At the ML-r2SCAN, from the Fermi surface level, ScCo4Al [P3m1] shows a mean plasma energy ħω_p of 3.7 eV.
According to ML-DFT-r2SCAN, Ca8IrPt2 [Cm] has a Drude plasma frequency of 2.3 eV.
At the ML-DFT-r2SCAN level, NbZnGa2 [P4/mmm] shows a Drude plasma frequency of 6.2 eV.
According to ML-DFT-r2SCAN, Ca2Ga9Ir3Pd4 [F-43m] has a Drude plasma frequency of 2.9 eV.
According to ML-DFT-r2SCAN, Sr3VC [Cmcm] has a Drude plasma frequency of 2.1 eV.
At the ML-DFT-r2SCAN level, ZrNbGe [I4/mmm] shows a Drude plasma frequency of 4.2 eV.
At the ML-DFT-r2SCAN level, Ti3Re12Au [P4/mmm] shows a Drude plasma frequency of 4.3 eV.
According to ML-DFT-r2SCAN, Ga8CuZn4 [I4/m] has a Drude plasma frequency of 7.3 eV.
At the ML-DFT-r2SCAN level, K3ReGa12 [P4/mmm] shows a Drude plasma frequency of 3.4 eV.
According to ML-DFT-r2SCAN, Hf2Rh3In2 [R-3m] has a Drude plasma frequency of 3.7 eV.
At the ML-DFT-r2SCAN level, Ti8PtAu3 [P4/mmm] shows a Drude plasma frequency of 3.5 eV.
At the ML-DFT-r2SCAN level, Y6Hf4TlN5 [P31m] shows a Drude plasma frequency of 2.5 eV.